Neural-network predictions for materials that may not exist (not calculations):

Compound  Space group  Case  Method  Result
rhombohedral ScV8Ga3PdPt3  R3m, #160  -  ML-r2SCAN  heat of formation -0.51 eV atom⁻¹
tetragonal Zr11Si5  I422, #97  neutral vacant Zr site, Zr-rich  ML-r2SCAN  formation energy 1.97 eV
orthorhombic VNiB3  Cmcm, #63  (131) surface  ML-PBEsol  surface energy γ 2.18 J m⁻²
trigonal Ga3Tc2Zn  P-3m1, #164  -  ML-r2SCAN  resistivity ρ at 300 K 36.4 μΩ·cm